Neural-network predictions for possibly hypothetical materials.

At the ML-r2SCAN meta-GGA level, RuCaAgF₆ (space group #163) (remark: without LO-TO splitting) shows a top zone-centre optical mode of 534 1/cm.
According to ML-r2SCAN meta-GGA, GaInCa₂ (space group #225) (remark: without LO-TO splitting) has a top zone-centre optical mode of 185 1/cm.